compound, space group, system, functional, remark, result
Li₂O(111) (Fm3̄m)/InSe(0001) (P6̄m2), -, -, ML-r²SCAN+rVV10, this method failed a lab check, work of separation 0.27 J/m2
KSbS2, C2/c, interstitial Sb, ML-HSE06, further charges may be stable, E(+1/0) - E_VBM 0.89 eV